Rough figures, taken from calculations and perturbed at random

compound & space group & case & theory & remark & result \\
\hline
wurtzite AlN & - & interstitial Pd in charge state 0 & approximate r2SCAN & - & migration barrier (within the (0 0 1) plane) 0.67 eV \\
SiC & - & -1 state of Bi(Si) diffusing via V(Si), 3C, unpaired electrons: 2 & approximate r2SCAN & The final single points moved r2SCAN's barrier by +0.19 eV, so it depends on the k-points, or on which electronic state a run finds; At the lowest form or the saddle a carrier is only weakly bound, and spreads over much of the supercell; In HSE06 the form with 0 unpaired electrons is 0.09 eV lower, and its own barrier is 4.93 eV & long-range migration barrier (in all three dimensions) 4.17 eV \\
monoclinic HfO2 & P21/c & titanium in place of one hafnium atom next to yttrium on the hafnium site & approximate HSE06 & - & fixed-charge binding energy for Ti_Hf(0) + Y_Hf(-1) → Ti_Hf–Y_Hf(-1) 0.45 eV \\
β-Ga2O3 & - & Be on Ga's site next to Ti on Ga's site & approximate HSE06 & - & +1/0 level relative to the VBM -0.06 eV \\